Machine-learning estimates for materials that may not exist.

ML-r²SCAN+D4 predicts that the (010) surface of SnSe [Cmc21] has an ionization potential (IP) of 4.6 eV. ML-r2SCAN predicts that V_O⁰ in HfEuGe₂O₇ [C2, monoclinic] (μ_O at the O-rich limit) has a formation energy of 3.5 eV. ML-r2SCAN predicts that AgNiMg₄ [P4/mmm, tetragonal] has a predicted electronic band gap of 0.0 eV. ML-r2SCAN gives a neutral O vacancy in K2ThMo3O12 [C2/c] (O-rich) a formation energy of 4.6 eV. ML-r²SCAN+rVV10 gives C₈H₁₀CdClN₅O₂Te₂ [P2₁, monoclinic] a compression modulus of 16 GPa. ML-r2SCAN gives the Hf–Sb antisite pair in HfSb₂ [P4/nmm, tetragonal] (charge: 0) an energy cost of swapping two nearby atoms of 2.7 eV. ML-r²SCAN+rVV10 predicts that a-(In₂O₃)₀.₄₄₃(Ga₂O₃)₀.₁₉₇(ZnO)₀.₃₆₁ (remark: a learned potential made the glass) has an E_form of -1.8 eV/atom. ML-r²SCAN+rVV10 predicts that the Ga–S antisite pair in Ga₂HgS₂ [R-3m, rhombohedral] (charge: 0) has an energy cost of swapping two nearby atoms of 3.8 eV. ML-r2SCAN predicts that V_Ga⁰ in Sc₂S₂Cu₂GaZn [P-4m2, tetragonal] (μ_Ga at the Ga-rich limit) has a formation energy of 0.8 eV. ML-r2SCAN gives CrGa₂₀Y₁₁O₄₈ [P3₁21, trigonal] an orientation-averaged linear expansion coefficient α(300 K) of 7 ppm/K. ML-r²SCAN+rVV10 predicts that LaGa₂(0001) covered by WSe₂(0001) (remark: this method failed a lab check) has an ideal work of separation (W_sep) of 1.4 J/m2. ML-r²SCAN with HSE06's shift predicts that a-B₀.₈₇Zr₀.₁₃O₀.₆₁₁N₀.₆₃₆ (remark: a learned potential made the glass; this method failed a lab check) has a predicted band gap energy by the Tauc method of 4.0 eV.